Surrogate-model predictions

Compound & Functional & Remark & W$_{sep}$ [J m⁻²] \\
\hline
NbSe$_{2}$ (0001) [P6$_{3}$/mmc] grown on MgF$_{2}$ (110) [P4$_{2}$/mnm] & ML-r2SCAN+rVV10 & this method failed a lab check: work of separation & 0.25 \\
Cu (111) [Fm-3m] grown on V$_{2}$AlC (0001) [P6$_{3}$/mmc] & ML-r2SCAN+rVV10 & - & 4.32 \\